# A fitted model's guesses for possibly hypothetical materials (not first-principles results)

[ML-r2SCAN+rVV10] SnAs₂ [Pbam, No. 55]: average electron effective mass = 0.217 m₀
[ML-r2SCAN+rVV10] film of tetragonal SrWO₄(001) on orthorhombic BaAu₂P₄(001) (remark: this method failed a lab check): ideal work of separation (W_sep) = 0.54 J m-2
[ML-r²SCAN] a-Bi₀.₇₅Si₀.₂₅O₁.₆₃ (remark: a learned potential made the glass): static relative permittivity = 21.2
[ML-GGA-PBEsol] La₂Dy₂Ag₂IrOs [P4/m, No. 83]: shear modulus of elasticity = 29.4 GPa
[ML-r²SCAN] Cs₂PdH₂ [I4/mmm, No. 139], (2 1 3)-oriented surface: ionization potential = 2.39 eV
[ML-r2SCAN+rVV10] film of rhombohedral LiNbO₃(112̄0) on hexagonal AlB₂(101̄1), coincidence cell 2 (remark: this method failed a lab check): ideal work of separation (W_sep) = 1.79 J m-2
[ML-r2SCAN+rVV10] Sr₂₉Sb₇As₃P₉ [P4/nmm, No. 129]: plasma frequency = 0.85 eV
[ML-r2SCAN+rVV10 with HSE06 band edges] film of cubic V₃Ge(100) on cubic AgCl(100) (remark: this method failed a lab check): electron barrier height = 0.64 eV
[ML-r2SCAN with hybrid band edges] 4H-SiC covered by Ta₀.₈Be₀.₂O₂.₄ (remark: a learned potential made the glass; this method failed a lab check): ΔE_c (insulator relative to the semiconductor) = 0.38 eV
[ML-r2SCANh] RbZrSe5 [P21/c]: predicted bandgap = 1.67 eV
[ML-r²SCAN] CsHgBeF6 [C2]: average electron effective mass = 21.5 m₀
[ML-HSE06 + spin-orbit coupling] Al₀.₃₁₂₅Ga₀.₆₈₇₅As₀.₅P₀.₅/Ge heterostructure grown on Si(001) (remark: this method failed a lab check): valence band offset E_v(first layer) − E_v(second layer) = -1.08 eV
[ML-r²SCAN] Hf₂Cu/4H-SiC(0001̄) metal-semiconductor junction: specific interfacial energy = 0.98 J m-2
[ML-r2SCAN+rVV10 with HSE06 band edges] single-layer α-In₂Se₃ (octahedral In down) supported on AuAl₂(111) (remark: this method failed a lab check): electron barrier height = -0.44 eV
[ML-r2SCAN+rVV10] Cmcm TiSi2(010) on C2/c LuNbO4(010) (remark: this method failed a lab check): ideal work of separation (W_sep) = 1.71 J m-2
[ML-r2SCAN+rVV10] La₃₀Te₂₁Pd₂S₁₂ [Pm3̄m, No. 221], neutral v_S, sulfur chemical potential at its upper limit: E_form = 5.09 eV
[ML-r²SCAN] Lu₃SnC [Pm3̄m, No. 221], (1 0 0)-oriented surface: surface formation energy = 1.20 J m-2
[ML-HSE06 + spin-orbit coupling] InP/Al0.6875Ga0.3125As0.875P0.125 on Al0.25Ga0.75As(001) (remark: this method failed a lab check): conduction band offset E_c(second layer) − E_c(first layer) = 0.41 eV
[ML-r2SCAN+rVV10] AlSiS [R3̄m, No. 166], temperature: 300: isotopically pure average lattice thermal conductivity at 300 K (r2SCAN, BTE) = 32.0 W/m-K
[ML-r2SCAN with HSE06 band edges] Mg₅ZnO₆ [C2/m, No. 12], Al_Zn (remark: further charges may be stable): (0/+) donor level above the valence band = 5.51 eV
[ML-r2SCAN with HSE06 band edges] Mg₃WO₆ [R3̄, No. 148], N_O (remark: further charges may be stable): (0/+) donor level above the valence band = 1.73 eV
[ML-r2SCANh] Cs₂RbAsO₄ [Imm2, No. 44]: formation energy from the elements = -1.83 eV per atom
[ML-r²SCAN] Sr₄Ca₃S₂O₁₃ [P3̄m1, No. 164]: bulk modulus K = 106 GPa
[ML-HSE] KTlBa₅Nb₈O₂₆ [Cm, No. 8]: predicted bandgap = 2.69 eV